Machine-learning estimates, not calculations

Within ML-predicted r2SCAN+rVV10, orthorhombic CrB(010) with a hexagonal Hf2S(0001) overlayer is found to have a work of separation of 5.37 J/m².